BaPbHg6Ti8S24 (01-12) [R-3] by ML-r²SCAN => surface energy 0.4 J/m²
ZrCoGe3 (001) [Pbcm] by ML-r²SCAN => surface energy 1.4 J/m²
Mn3B4 (001) [Immm] by ML-r²SCAN => surface energy 2.2 J/m²
Sr3Sm4O9 (21-31) [R3] by ML-r²SCAN => surface energy 1.1 J/m²
LaCrS3 (100) [Pnma] by ML-r²SCAN => surface energy 0.8 J/m²
La4Zn2Cl3 (0001) [P-3m1] by ML-r2SCAN+rVV10 => surface energy 0.2 J/m²
Fe2Co2BAs2 (310) [I4/m] by ML-r2SCAN+rVV10 => surface energy 1.2 J/m²
MgAu2O4 (131) [C222_1] by ML-r²SCAN => surface energy 1.3 J/m²